# Output of a DFT surrogate for real and hypothetical materials (not simulated directly)

ScPt4As2 (Cmmm) by ML-r2SCAN -> abs. cross section per particle volume (small sphere in water, 400–700 nm) 13.6 μm²/μm³
Tb2Fe3Cu9P7 (P-6) by ML-r2SCAN -> abs. cross section per particle volume (small sphere in water, 400–700 nm) 13.3 μm²/μm³
NbNi4Ir (F-43m) by ML-r2SCAN -> abs. cross section per particle volume (small sphere in water, 400–700 nm) 9.6 μm²/μm³
Nb3Rh7 (C2/m) by ML-r2SCAN+rVV10 -> abs. cross section per particle volume (small sphere in water, 400–700 nm) 6.75 μm²/μm³